Approximate values: calculated results with some random noise added.

This section concerns the arsenic dopant replacing silicon at site 1 of atomic plane 4 (coordinated by 4 Si) at the interface between silicon and amorphous Co0.50Si0.50, sample 1, whose electron SBH shift in approximate HSE06 (VASP, unrelaxed, k points: 2) is -0.86 eV.
Property: electron Schottky barrier; system: Ag(111)/1L-phosphorene (remark: this method failed a lab check: a barrier's change between two contacts, against spectra); approximate r2SCAN+rVV10 with HSE06 band edges value: 0.7 eV.
For a system consisting of N incorporated on the O sublattice next to the Ga self-interstitial in beta-Ga2O3 (C2/m), the approximate HSE06 E(2+/0) - E_VBM is about 4.8 eV.
The value we adopt for the approximate HSE06 pair binding energy (energy cost of separating the pair) for neutral pair from neutral constituents of As incorporated on the N sublattice next to Mg incorporated on the Ga sublattice in Ga1 N1 (remark: As_N–Mg_Ga can rearrange into a lower defect) is 1.22 eV.
For the work of separation W_sep for a film of tetragonal Fe2B(001) on β-TeO3(01-12) (remark: this method failed a lab check: work of separation), the approximate r2SCAN+rVV10 value is 6.1 J/m2.
According to approximate r²SCAN, the interfacial segregation energy relative to bulk GaAs for Cd in place of Ga or In at the interface of In0.25Ga0.75As on GaAs(001) (1.56×10¹⁴ per cm²) equals about -0.24 eV.
The approximate r2SCAN with HSE06 band edges value of the electron Schottky barrier for VPt3 on Si(111) (remark: this method failed its lab check) is 1.2 eV.
Question: For Cu Σ7(123) GB + C_i (site 2), what is the segregation energy per defect in approximate r2SCAN (VASP, on a learned potential's structure, coarse mesh)? Answer: -0.64 eV.
